Machine-learning estimates, not calculations

## antiferrodistortive strontium titanium oxide, chlorine in an interstitial position next to titanium-site zinc
surrogate HSE06 results
remark: shallow levels aren't counted
(+1/-1) charge transition level above the VBM: 0.81 eV

## zincblende gallium(III) arsenide, gallium-site tin next to arsenic-site chlorine
ML-HSE06 results
remark: shallow levels aren't counted
(+3/+2) charge transition level above the VBM: 0.31 eV

## low quartz (silicon dioxide), lithium in an interstitial position next to hydrogen in an interstitial position
ML-predicted HSE06 results
remark: shallow levels aren't counted
(+2/0) charge transition level above the VBM: 3.59 eV

## monoclinic hafnium dioxide, hafnium-site zirconium next to hafnium-site cadmium
ML-predicted HSE06 results
remark: shallow levels aren't counted
(-1/-2) charge transition level above the VBM: 1.14 eV

## bixbyite indium sesquioxide, indium-site yttrium next to indium-site molybdenum
ML-predicted HSE06 results
remark: shallow levels aren't counted
(+2/+1) charge transition level above the VBM: 2.36 eV

## InGaZnO4 (indium gallium zinc oxide) [P2/m], fluorine in an interstitial position next to gallium-site boron, ordered arrangement of the alloy atoms
ML-predicted HSE06 results
remark: shallow levels aren't counted
(0/-1) charge transition level above the VBM: 1.34 eV

## wurtzite gallium(III) nitride [P6_3mc], gallium-site yttrium next to gallium-site lithium
surrogate HSE06 results
remark: shallow levels aren't counted
(+1/0) charge transition level above the VBM: 0.11 eV

## w-aluminium nitride, beryllium in an interstitial position next to nitrogen-site sulfur
ML-HSE06 results
remark: shallow levels aren't counted
(+3/+1) charge transition level above the VBM: 3.07 eV